As2Mn2S7 (P-3)
functional: ML-HSE06
estimated band gap: 1.61 eV

PtCl2·2H2O (C2/m)
functional: ML-HSE06
estimated band gap: 3.24 eV

MgAgBr3 (P1)
functional: ML-HSE06
estimated band gap: 3.79 eV

Ni4Hg3BiO12 (Im-3)
functional: ML-HSE06
estimated band gap: 0.00 eV

Rb2LaCeS4 (P2/m)
functional: ML-HSE06
estimated band gap: 3.01 eV

P23Se2N24Br23 (P1)
functional: ML-HSE06+D3
estimated band gap: 2.84 eV

CsAs5S8 (Cm)
functional: ML-HSE06
estimated band gap: 2.08 eV

Ho2NiMnO6 (P21/c)
functional: ML-HSE06
remark: 4f levels left out
estimated band gap: 3.16 eV

C26H38Mo6Ni (C2/m)
functional: ML-HSE06
estimated band gap: 1.58 eV

Sr2TeS (R-3m)
functional: ML-DD-r²SCANH with spin-orbit coupling
estimated band gap: 2.91 eV

TlH2AsO3 (Pna21)
functional: ML-HSE06
estimated band gap: 4.72 eV

Hg2Sn3Zn3BeSe12 (P-1)
functional: ML-HSEsol
estimated band gap: 1.53 eV

AuAg2La3 (P4/mmm)
functional: ML-HSE06
estimated band gap: 0.00 eV

GaSr3N3 (Pnma)
functional: ML-HSE06
estimated band gap: 1.91 eV

Zn2As2S6 (R-3)
functional: ML-G0W0 with spin-orbit coupling
estimated band gap: 2.63 eV

MnFe12Ba7O32 (Cm)
functional: ML-HSE06
estimated band gap: 1.81 eV

W2KO6F (C2)
functional: ML-HSE06
estimated band gap: 3.99 eV

ZnMg4S5 (C2/m)
functional: ML-G0W0 with spin-orbit coupling
estimated band gap: 4.16 eV

CaSeO4 (P2/c)
functional: ML-HSE06
estimated band gap: 3.98 eV

Sr2S2Se6 (R-3)
functional: ML-HSE06
estimated band gap: 2.06 eV

HfGdKO4 (Pbcm)
functional: ML-HSE06
estimated band gap: 5.42 eV

InAl4Ba3Sb2As5 (P-3)
functional: ML-HSE06+D3
estimated band gap: 0.76 eV

CuAl2Na3F12 (Pnnm)
functional: ML-HSE06
estimated band gap: 3.72 eV

Al6MgY4O16 (I-42m)
functional: ML-DD-r²SCANH with spin-orbit coupling
estimated band gap: 7.58 eV

Mo3W8In6Te5Se6S17 (P3)
functional: ML-HSE06
estimated band gap: 0.94 eV

Na3Mg2Cl7 (Cmcm)
functional: ML-GW (G₀W₀@r²SCAN)
estimated band gap: 8.18 eV

AgZr3Te6 (Fm-3m)
functional: ML-HSE06
estimated band gap: 0.00 eV

CaLaS (P4/nmm)
functional: ML-HSE06
estimated band gap: 0.00 eV

TaCsN2 (C2/m)
functional: ML-HSE06
estimated band gap: 2.98 eV

C16H28F2Pt (P-1)
functional: ML-HSE06
estimated band gap: 4.29 eV

Si3CeO8 (C2/m)
functional: ML-HSE06
estimated band gap: 3.23 eV

W3Ag2Cu4S12 (Cmme)
functional: ML-HSE06
estimated band gap: 2.32 eV